{"compound": "FeLi3S8", "space_group": "#215", "method": "ML-DFT-r2SCAN", "reflectance (550 nm) [%]": 23.5}
{"compound": "ordered Sr2La2Zr1.5Ti1.5Al4", "space_group": "#71", "method": "ML-DFT-r2SCAN", "reflectance (550 nm) [%]": 54.0}
{"compound": "K3Sc2HfAs6", "space_group": "R-3m", "method": "ML-r2SCAN+rVV10", "reflectance (550 nm) [%]": 31.1}
{"compound": "NiNb3", "space_group": "#123", "method": "ML-DFT-r2SCAN", "reflectance (550 nm) [%]": 63.8}
{"compound": "Ti4SeFr", "space_group": "P-6m2", "method": "ML-DFT-r2SCAN", "reflectance (550 nm) [%]": 52.4}
{"compound": "CuSiSb", "space_group": "#14", "method": "ML-DFT-r2SCAN", "reflectance (550 nm) [%]": 56.8}
{"compound": "InLa6P2Se3", "space_group": "#12", "method": "ML-r2SCAN+rVV10", "reflectance (550 nm) [%]": 22.7}
{"compound": "CuLa3NTe", "space_group": "#11", "method": "ML-r2SCAN+rVV10", "reflectance (550 nm) [%]": 25.9}